# Properties predicted by machine learning for possibly hypothetical materials

formula, symmetry, method, electron-polaron binding energy E_b [meV]
Cu6Zn3As4S12, R3, ML-r²SCAN, 12
Sr₂MgAlO₄F, Fmmm, ML-r²SCAN, 154
KSr₄GaTe₆, R3̄m, ML-r²SCAN, 25
P₂S₇, P1̄, ML-r2SCAN+rVV10 and r2SCAN, 37
CaGeO₂(OH)₂, Cc, ML-r²SCAN, 155
Nd₃YAg₄Te₈, P3̄m1, ML-r2SCAN+rVV10 and r2SCAN, 17
SrZnO₂, P3m1, ML-r²SCAN, 91
Ag3GeF7, Cm, ML-r²SCAN, 126